## R-3c Al2O3(01-12) on Fm-3m HoN(100)
ML-r2SCAN+rVV10 with HSE06 band edges results
remark: 4f levels left out
valence-band offset (Al<sub>2</sub>O<sub>3</sub> minus HoN): -3.17 eV

## Immm Na2PtO2(011) on Pn-3m SiC2N4(100)
ML-r2SCAN+rVV10 with HSE06 band edges results
valence-band offset (Na<sub>2</sub>PtO<sub>2</sub> minus SiC<sub>2</sub>N<sub>4</sub>): 2.04 eV

## AlGaN<sub>2</sub>(100) (Pmc2<sub>1</sub>) [wurtzite (11-20)]/Mg<sub>2</sub>SiO<sub>4</sub>(101) (Pnma) interface
ML-r2SCAN+rVV10 with HSE06 band edges results
valence-band offset (AlGaN<sub>2</sub> minus Mg<sub>2</sub>SiO<sub>4</sub>): 1.49 eV

## CdTe(110) (F-43m)/SnSb<sub>2</sub>Te<sub>4</sub>(0001) (R-3m) interface
ML-r2SCAN+rVV10 with HSE06 band edges results
valence-band offset (CdTe minus SnSb<sub>2</sub>Te<sub>4</sub>): -0.60 eV

## Fm-3m MgSe(100) on F-43m InP(110)
ML-r2SCAN+rVV10 with HSE06 band edges results
valence-band offset (MgSe minus InP): -0.63 eV

## Na<sub>2</sub>Te(111) (Fm-3m)/InPS<sub>4</sub>(100) (I-4) interface
ML-r2SCAN+rVV10 with HSE06 band edges results
valence-band offset (Na<sub>2</sub>Te minus InPS<sub>4</sub>): 2.36 eV

## R-3c IrF3(10-14) on Amm2 BaTiO3(010)
ML-r2SCAN+rVV10 with HSE06 band edges results
valence-band offset (IrF<sub>3</sub> minus BaTiO<sub>3</sub>): 1.41 eV

## CdCN<sub>2</sub>(01-12) (R-3m)/Mg<sub>2</sub>SiO<sub>4</sub>(010) (Pnma) interface
ML-r2SCAN+rVV10 with HSE06 band edges results
valence-band offset (CdCN<sub>2</sub> minus Mg<sub>2</sub>SiO<sub>4</sub>): 2.01 eV

## BeSiN<sub>2</sub>(010) (Pna2<sub>1</sub>)/Ba<sub>2</sub>ZnAs<sub>2</sub>(010) (Ibam) interface
ML-r2SCAN+rVV10 with HSE06 band edges results
valence-band offset (BeSiN<sub>2</sub> minus Ba<sub>2</sub>ZnAs<sub>2</sub>): -2.60 eV

## AlAs(110) (F-43m)/NaCl(110) (Fm-3m) interface, fit 3
ML-r2SCAN+rVV10 with HSE06 band edges results
valence-band offset (AlAs minus NaCl): 4.09 eV

## Rb<sub>2</sub>Se(110) (Fm-3m)/K<sub>3</sub>P(10-10) (P6<sub>3</sub>/mmc) interface
ML-r2SCAN+rVV10 with HSE06 band edges results
valence-band offset (Rb<sub>2</sub>Se minus K<sub>3</sub>P): -1.66 eV

## Mg<sub>2</sub>V<sub>2</sub>O<sub>7</sub>(001) (P-1)/ZrO<sub>2</sub>(001) (P4<sub>2</sub>/nmc) interface
ML-r2SCAN+rVV10 with HSE06 band edges results
valence-band offset (Mg<sub>2</sub>V<sub>2</sub>O<sub>7</sub> minus ZrO<sub>2</sub>): -0.07 eV

## I-42d MgGeAs2(110) on P63/mmc MoSe2(0001)
ML-r2SCAN+rVV10 with HSE06 band edges results
valence-band offset (MgGeAs<sub>2</sub> minus MoSe<sub>2</sub>): 0.09 eV

## InP(110) (F-43m)/Sr<sub>2</sub>Si(100) (Pnma) interface
ML-r2SCAN+rVV10 with HSE06 band edges results
valence-band offset (InP minus Sr<sub>2</sub>Si): -0.60 eV

## Cmc21 BaMgF4(010) on P-6m2 InSe(0001)
ML-r2SCAN+rVV10 with HSE06 band edges results
valence-band offset (BaMgF<sub>4</sub> minus InSe): -4.39 eV

## Li<sub>3</sub>Sb(111) (Fm-3m)/AlGaN<sub>2</sub>(100) (Pmc2<sub>1</sub>) [wurtzite (11-20)] interface, fit 2
ML-r2SCAN+rVV10 with HSE06 band edges results
valence-band offset (Li<sub>3</sub>Sb minus AlGaN<sub>2</sub>): 2.45 eV

## SnO<sub>2</sub>(100) (P4<sub>2</sub>/mnm)/ScAuSn(110) (F-43m) interface, fit 3
ML-r2SCAN+rVV10 with HSE06 band edges results
valence-band offset (SnO<sub>2</sub> minus ScAuSn): -3.41 eV

## Ga<sub>2</sub>O<sub>3</sub>(100) (C2/m)/GaO<sub>2</sub>H(100) (Pnma) interface
ML-r2SCAN+rVV10 with HSE06 band edges results
valence-band offset (Ga<sub>2</sub>O<sub>3</sub> minus GaO<sub>2</sub>H): 0.74 eV

## P-3m1 SrMg2As2(0001) on Cmce Bi2TeO6(110)
ML-r2SCAN+rVV10 with HSE06 band edges results
valence-band offset (SrMg<sub>2</sub>As<sub>2</sub> minus Bi<sub>2</sub>TeO<sub>6</sub>): 2.27 eV

## ZnGeO<sub>3</sub>(0001) (R-3)/WS<sub>2</sub>(0001) (P6<sub>3</sub>/mmc) interface
ML-r2SCAN+rVV10 with HSE06 band edges results
valence-band offset (ZnGeO<sub>3</sub> minus WS<sub>2</sub>): -1.58 eV

## BaO<sub>2</sub>(110) (I4/mmm)/Ca<sub>2</sub>Ta<sub>2</sub>O<sub>7</sub>(110) (Fd-3m) interface
ML-r2SCAN+rVV10 with HSE06 band edges results
valence-band offset (BaO<sub>2</sub> minus Ca<sub>2</sub>Ta<sub>2</sub>O<sub>7</sub>): 0.01 eV

## Pb<sub>2</sub>ZrTiO<sub>6</sub>(110) (I4mm) [perovskite (100)]/NaBr(100) (Fm-3m) interface, fit 2
ML-r2SCAN+rVV10 with HSE06 band edges results
valence-band offset (Pb<sub>2</sub>ZrTiO<sub>6</sub> minus NaBr): 0.25 eV

## PbCl<sub>2</sub>(001) (Pnma)/CuI(111)A (F-43m) interface, fit 3
ML-r2SCAN+rVV10 with HSE06 band edges results
valence-band offset (PbCl<sub>2</sub> minus CuI): -2.61 eV

## GaSb(100) (F-43m)/Mg<sub>3</sub>Sb<sub>2</sub>(10-11) (P-3m1) interface
ML-r2SCAN+rVV10 with HSE06 band edges results
valence-band offset (GaSb minus Mg<sub>3</sub>Sb<sub>2</sub>): 0.33 eV

## BaSiN<sub>2</sub>(010) (Cmce)/Rb<sub>2</sub>S<sub>5</sub>(001) (P2<sub>1</sub>2<sub>1</sub>2<sub>1</sub>) interface
ML-r2SCAN+rVV10 with HSE06 band edges results
valence-band offset (BaSiN<sub>2</sub> minus Rb<sub>2</sub>S<sub>5</sub>): 1.38 eV

## Al<sub>2</sub>O<sub>3</sub>(100) (C2/m)/Bi<sub>2</sub>O<sub>2</sub>Se(103) (I4/mmm) interface
ML-r2SCAN+rVV10 with HSE06 band edges results
valence-band offset (Al<sub>2</sub>O<sub>3</sub> minus Bi<sub>2</sub>O<sub>2</sub>Se): -2.03 eV

## RuP<sub>2</sub>(010) (Pnnm)/RuAl<sub>2</sub>(111) (Fddd) interface
ML-r2SCAN+rVV10 with HSE06 band edges results
valence-band offset (RuP<sub>2</sub> minus RuAl<sub>2</sub>): -1.42 eV

## P42/nmc ZrO2(100) on R-3c LaAlO3(11-20)
ML-r2SCAN+rVV10 with HSE06 band edges results
valence-band offset (ZrO<sub>2</sub> minus LaAlO<sub>3</sub>): -0.20 eV

## Pm-3m SrTiO3(100) on Cmcm SnSe(010), fit 2
ML-r2SCAN+rVV10 with HSE06 band edges results
valence-band offset (SrTiO<sub>3</sub> minus SnSe): -2.54 eV

## ZnSe(110) (F-43m)/Ba<sub>3</sub>P<sub>4</sub>(100) (Fdd2) interface, fit 4
ML-r2SCAN+rVV10 with HSE06 band edges results
valence-band offset (ZnSe minus Ba<sub>3</sub>P<sub>4</sub>): -1.06 eV

## InGaN<sub>2</sub>(010) (Pmc2<sub>1</sub>) [wurtzite (10-10)]/Sr<sub>2</sub>Nb<sub>2</sub>O<sub>7</sub>(010) (Cmc2<sub>1</sub>) interface
ML-r2SCAN+rVV10 with HSE06 band edges results
valence-band offset (InGaN<sub>2</sub> minus Sr<sub>2</sub>Nb<sub>2</sub>O<sub>7</sub>): 2.57 eV

## NaBr(100) (Fm-3m)/SrSiO<sub>3</sub>(100) (C2/c) interface, fit 2
ML-r2SCAN+rVV10 with HSE06 band edges results
valence-band offset (NaBr minus SrSiO<sub>3</sub>): 0.67 eV